1. Au in Ti at 500 K: ML-r2SCAN ΔG_seg at grain boundaries -0.34 eV
2. hexagonal CeInPd [P-62m, No. 189]: ML-r2SCAN intraband plasma frequency 2.30 eV
3. tetragonal Cu₂Pd₆Al [P4₂/mnm, No. 136], neutral Cu vacancy defect (Vac_Cu), Cu-rich: ML-r2SCAN formation enthalpy 1.25 eV
4. orthorhombic KNb₁₅Cu₁₆ [Fmm2, No. 42]: ML-r2SCAN bulk modulus B_0 108 GPa
5. CrRh3 [R32]: ML-r2SCAN electrical resistivity at 300 K 20.2 μΩ cm
6. rhombohedral RbGaO₂ (01-18) [R-3m, No. 166]: ML-r²SCAN+U+rVV10 ionization potential 3.78 eV
7. non-crystalline B₂O₃-doped GeO₂ (14.3 mol% B₂O₃): ML-r²SCAN+rVV10 (remark: a learned potential made the glass) mass density (ρ) 3.29 g/cc
8. CoPSe₃ (2L): ML-r²SCAN+rVV10 (remark: this method failed a lab check) work of separation 0.296 J/m²
9. PaAu4Al4 [I4/m]: ML-r2SCAN bulk modulus B_0 120 GPa
10. trigonal ScHf₃Be₄Ge₄ [P-3m1, No. 164]: ML-r2SCAN electrical resistivity at 300 K 16.3 μΩ cm
11. Td-MoTe₂/single-layer Sb₂Te₃ contact: ML-r²SCAN+rVV10 unrelaxed work of separation W_sep 0.27 J/m²
12. monoclinic GeTaO₃F (100) [P2₁/c, No. 14]: ML-r²SCAN+rVV10 ionization potential 6.93 eV